Machine-learning estimates, not calculations

crystal & symmetry & case & theory & remark & result \\
\hline
monoclinic HfO2 & - & Si at a site normally held by Hf in the first coordination shell of substitutional Na on the Hf site & ML-HSE06 & shallow levels aren't counted & 0/-1 transition level relative to the CBM (downward) 4.79 eV \\
ZnSe & F-43m & -1 state of the interstitial Au atom, zinc-blende & ML-predicted r2SCAN & - & energy barrier for diffusion (excluding formation) 0.75 eV \\
diamond-cubic Ge & Fd-3m & Cr_i defect with a single Cu interstitial as its nearest neighbour & ML-HSE06 & - & binding energy for all-neutral constituents 0.49 eV \\
HfSiO4 & I41/amd & interstitial Te diffusion, zircon-type, charge 0 & ML-predicted r2SCAN & - & long-range migration barrier 0.34 eV \\
cubic yttria & - & pair made of the vanadium interstitial and fluorine substituting for oxygen & ML-HSE06 hybrid DFT & - & pair binding energy ((F$_\text{O}$-vanadium$_\text{i}$)$^{•••}$ formed from F$_\text{O}^{•}$ + vanadium$_\text{i}^{••}$, isolated defects minus complex) -0.57 eV \\
4H-SiC & P63mc & Pd on Si's site next to vanadium (V, which isn't a vacancy) on Si's site & ML-predicted HSE06 & shallow levels aren't counted & ε(2-/3-) − E$_{v}$ 2.99 eV \\
rhombohedral LaAlO3 & - & Ca at a site normally held by La paired with a single Ti atom replacing Al at nearest-neighbour distance & ML-estimated HSE06 & - & binding energy at E_F = the conduction band's bottom 0.06 eV \\
zinc-blende GaAs & - & F occupying one As site and P occupying one Ga site side by side & ML-predicted HSE06 & - & binding energy of the +2 complex 1.39 eV \\
zinc-blende ZnS & F-43m & single Be atom replacing Zn and Na at a site normally held by Zn side by side & estimated HSE06 & - & binding energy for all-neutral constituents 0.79 eV \\
hexagonal La2O3 & P-3m1 & Zr substituting for La with the B-on-La substitution as its nearest neighbour & surrogate HSE06 & - & charge-neutral pair binding energy 0.49 eV \\
alpha-quartz SiO2 & P3221 & As_O-Hf_Si complex & estimated HSE06 & shallow levels aren't counted & E(+2/+1) − E_VBM 1.59 eV \\
Ga2O3 & - & K_Ga with a neighbouring V_Ga in charge state -5, β-phase & ML-predicted r2SCAN & - & long-range migration barrier 2.3 eV \\
silicon & - & interstitial Fe next to interstitial Mn & surrogate HSE06 & - & energy lowering upon pairing, Fe_i(0) + Mn_i(0) → Fe_i–Mn_i(0) 0.57 eV \\
MoS2 & - & mobile interstitial O with charge 0, bulk 2H & surrogate r2SCAN & - & migration enthalpy 1.32 eV \\
TiO2 & - & interstitial Br atoms with charge +3, anatase & ML-estimated r2SCAN & - & kinetic barrier to long-range diffusion 1.35 eV \\
c-BAs & - & As interstitial adjacent to the N interstitial & ML-HSE06 & shallow levels aren't counted & location of ε(+1/0) above the valence band edge 0.19 eV \\
2H-WSe2 & - & nearest-neighbor pair of niobium in place of one tungsten atom and gallium in place of one tungsten atom & ML-HSE06 & - & complex binding energy, Ga_W(0) + Nb_W(-1) → Ga_W–Nb_W(-1) 0.05 eV \\
wurtzite GaN & P63mc & single Ga vacancy next to Mg on the Ga sublattice & ML-HSE06 & shallow levels aren't counted & thermodynamic charge transition level (-1/-2) from the valence band 1.76 eV \\
θ-Al2O3 & - & F_O substitution paired with Re at an Al site & ML-predicted HSE06 & - & stabilization energy of the pair in F_O(0) + Re_Al(-1) → F_O–Re_Al(-1) 1.45 eV \\
monoclinic ZrO2 & P21/c & S on the O sublattice as a nearest neighbour of a single Ga atom replacing Zr & ML-predicted HSE06 & - & pair binding energy at total charge +7 2.5 eV \\
fluorite CaF2 & - & Cl atom occupying a F site paired with Ga replacing a F atom & ML-estimated HSE06 & shallow levels aren't counted & ε(0/-1) above the valence band maximum 5.92 eV \\
bixbyite Sc2O3 & - & Ga on Sc's site next to Sr on Sc's site & surrogate HSE06 & shallow levels aren't counted & location of ε(-1/-3) above the valence band edge 5.59 eV \\
wurtzite ZnO & - & nearest-neighbor pair of manganese in place of one zinc atom and a gallium atom occupying a zinc site & ML-HSE06 & - & binding energy (positive if they attract) (between neutral defects) 0.06 eV \\
rutile SnO2 & P42/mnm & In on Sn's site next to interstitial Ni & estimated HSE06 & - & binding energy (positive if they attract) (In_Sn(-1) + Ni_i(+1) → In_Sn–Ni_i(0)) 0.74 eV \\
C & Fd-3m & Ti-on-C substitution with Be occupying one C site as its nearest neighbour & ML-HSE06 & shallow levels aren't counted & distance of the +1/0 level below the conduction band 4.31 eV \\
HfZrO4 & Pc & Lu_Hf-Zr_i pair, an ordered alloy & estimated HSE06 & - & binding energy evaluated at the conduction band's bottom 0.04 eV \\
InGaZnO4 & P2/m & S-on-O substitution next to Cr at an interstitial site, an ordered alloy & ML-predicted HSE06 & - & binding energy of the complex formed via S_O(0) + Cr_i(+3) → S_O–Cr_i(+3) 0.18 eV \\
orthorhombic Si2N2O & - & Al on the Si sublattice as a nearest neighbour of S substituting for N & ML-HSE06 & - & binding energy (positive if they attract) (Al_Si(0) + S_N(+1) → Al_Si–S_N(+1)) 0.49 eV \\
wurtzite AlN & - & nearest-neighbor pair of an extra, interstitial N atom and Li replacing an Al atom & estimated HSE06 & - & binding energy of the pair in charge state -1 2.4 eV \\
litharge-type SnO & - & F on O's site next to interstitial C & ML-predicted HSE06 & shallow levels aren't counted & position of the +3/+1 level above the VBM 0.18 eV \\
β-Si3N4 & - & Y_Si-V_N complex & ML-HSE06 & - & binding energy of the complex formed via Y_Si(-1) + v_N(+3) → Y_Si–v_N(+2) 4.15 eV \\
ZnTe & F-43m & Co migration by the interstitial mechanism, zinc-blende, charge 0 & ML-HSE06 & - & long-range migration barrier 0.33 eV \\